Surrogate-model predictions

Vacancy-mediated Zn_Si (V_Si partner) carrying total charge +1 in SiC (P63mc) (4H) was studied in ML-r2SCAN, where its migration barrier equals 4.22 eV.
Within ML-predicted HSE06, an extra, interstitial K atom beside B at a Hf site in ferroelectric orthorhombic HfO2 (remark: shallow levels aren't counted) is found to have a thermodynamic charge transition level (+2/+1) from the valence band of 0.69 eV.